Neural-network predictions

When NaGaMo4O8 (F-43m) is calculated with ML-r2SCAN+U, the bulk modulus B is 158 GPa.

We ran ML-HSE06 on an antimony self-interstitial in orthorhombic Li3 P5 Sb1 Sc1 (Pmmm, #47) (remark: further charges may be stable) and found that its transition level ε(+1/0) measured from the VBM is 0.64 eV.